{"compound": "Ca7LaMg2Ti5CrO22", "space_group": "P-1", "system": "neutral Ca vacancy, Ca-rich", "method": "ML-r²SCAN", "E_form [eV]": 7.17}
{"compound": "orthorhombic MgHgAs", "space_group": "No. 62", "method": "ML-r2SCAN+rVV10", "shear modulus [GPa]": 15.6}
{"compound": "BaCoSi", "space_group": "P4/nmm", "system": "(101) surface", "method": "ML-r2SCAN+rVV10", "surface energy per unit area [J m⁻²]": 0.94}
{"compound": "Rb3CaH5", "space_group": "Immm", "method": "ML-r2SCAN+rVV10", "shear modulus [GPa]": 10.6}
{"compound": "monoclinic Sr2In2O5 (100) surface", "space_group": "No. 14", "system": "from the bulk band edges", "method": "ML-r²SCAN", "E_vac − E_VBM [eV]": 5.51}
{"compound": "SiO2/HfO2 (amorphous, oxide dipole layer with Sr/Al = 75/25)", "method": "ML-r²SCAN", "remark": "a learned potential made the glass; this method failed a lab check; the HfO2 is largely crystalline", "Vth change [V]": -0.889}
{"compound": "monoclinic InHf3N5", "space_group": "No. 8", "method": "ML-HSE06", "estimated VBM–CBM gap [eV]": 2.39}
{"compound": "NiRu–amorphous zirconia interface", "method": "ML-r²SCAN", "remark": "a learned potential made the glass", "unrelaxed work of separation [J m⁻²]": 2.00}